ML-HSE06 gives CsPH (P1) a high-frequency dielectric constant of 3.27.
ML-r2SCAN gives Ir in Ru at 750 K a GB segregation free energy of -0.16 eV.
ML-r2SCAN predicts that a (13-3) slab of Cl2Re2O9 (Cc) has a surface energy γ of 0.12 J/m^2.
ML-HSEsol gives Mg2HgSe3 (Cc) a high-frequency dielectric constant of 5.41.
ML-r2SCAN+rVV10 with HSE06 band edges predicts that monolayer WS2 on ZrSiTe (remark: this method failed a lab check) has an electron Schottky barrier of 1.14 eV.
ML-HSE06 gives a (120) slab of CaGeO3 (Pnma) (from the bulk band edges) an ionisation energy of 7.99 eV.
ML-r2SCAN predicts that a (-121) slab of CaAsO3 (P1) has a surface energy γ of 0.56 J/m^2.
ML-r2SCAN gives an isolated Zr solute atom in In (P6/mmm) a heat of solution with respect to the pure elemental solute of -0.29 eV.